Output of a DFT surrogate (not simulated directly)

According to ML-r²SCAN+rVV10, tantalum hemicarbide (01−12) covered by rhodium (001) (remark: this method failed a lab check) has a work of separation of 5.06 J/m².
According to ML-r²SCAN with HSE06 band edges, O vacancy in Dy(ClO3)3 (P21/c) (remark: further charges may be stable; 4f levels left out) has a transition level above valence band (+1/0) of 1.86 eV.
At the ML-r2SCAN level, CaRhGe (Pnma) shows a resistivity at 300 K of 39.8 μΩ cm.
According to ML-HSE06, LaVF5 (Immm) has an electronic permittivity of 2.15.
According to ML-r²SCAN+rVV10 with HSE06 band edges, lead tungstate (001) covered by copper (111) has an electron barrier of 1.38 eV.
According to ML-r2SCAN, Ta2Te2O9 (Cc) has a static dielectric constant of 35.0.
According to ML-r2SCAN, V3CrCu2 (Cmmm) has a shear modulus of 62 GPa.
At the ML-r2SCAN level, NaZn2AlTe4 (I-4) shows a formation energy of -0.63 eV/atom.
At the ML-r2SCAN level, the a-SiO2/a-HfO2 interface with Cs–Rb oxide interlayer (cation ratio 75:25) (remark: a learned potential made the glass; this method failed a lab check; the HfO2 is largely crystalline) shows a threshold shift of -2.193 V.
According to ML-r2SCAN, CrRh3Ga2 (P-3m1) has a predicted band gap of 0.00 eV.
According to ML-r²SCAN+rVV10, AgMg(110) on BeAl2O4(101) (olivine structure) (remark: this method failed a lab check) has a work of separation of 1.34 J/m².
At the ML-r²SCANh level, NiSiO3 (C2) (remark: without LO-TO splitting) shows a highest zone-center phonon of 1090 cm-1.
At the ML-r²SCAN+U level, Ca3MgMn8O16 (P21) shows a shear modulus of 62 GPa.
According to ML-r2SCAN, the (210) surface of NiAs2O6 (P42/mnm) has a surface energy of 1.11 J/m2.
At the ML-r2SCAN level, Ti3Co5 (Fddd) shows a formation energy of -0.23 eV/atom.
According to ML-r2SCAN, a neutral Fe-site vacancy in In2FeN3 (Cmc21) (under iron-rich conditions) has a formation energy of 4.96 eV.